Approximate values from a learned model

ML-r2SCAN with HSE06 band edges gives a SrVO3 contact on α-Ga2O3(11-20) (remark: this method failed a lab check) an n-type barrier height of 0.91 eV. ML-HSE06 with spin–orbit coupling gives a ZnO/Mg0.125Cd0.25Zn0.625O heterostructure, (10−10) orientation, at the in-plane lattice constant of Cd0.0625Zn0.9375O (remark: this method failed a lab check) a conduction band lineup (second layer measured from the first layer) of -0.34 eV. ML-DFT-r2SCAN predicts that the (10-11) surface of Sc3GaNi2O8 (scandium gallium nickel oxide) in #148 has an ionization potential of 5.06 eV. ML-DFT-r2SCAN gives K2Na2CdP2 in R-3m (at 300 K) a lattice thermal conductivity without isotope scattering of 1.86 W m⁻¹ K⁻¹. ML-r2SCAN+rVV10 gives the (0001) ordered MgSe0.75S0.25 surface in #194 an ionization potential of 6.04 eV. ML-DFT-r2SCAN gives the Ac-Pt-In compound AcPt2In in #62 a heat of formation of -1.00 eV atom⁻¹. ML-r2SCAN+rVV10 with HSE06 band edges gives β-Ta2N(0001) deposited on cubic AlP(110) (remark: this method failed a lab check) an n-type barrier height of 0.53 eV. ML-DFT-r2SCAN gives Rb2Li12Al12Tc2PbO31 in P21/m an estimated band gap of 2.13 eV.